Surrogate-model predictions

wurtzite GaN [P63mc], F at an interstitial site with Cu at an interstitial site as its nearest neighbour | estimated HSE06 (remark: shallow levels aren't counted) | position of the +1/0 level above the VBM 0.94 eV
hexagonal La2O3, Si_La-Si_La pair | ML-estimated HSE06 (remark: shallow levels aren't counted) | transition level above valence band (0/-2) 4.7 eV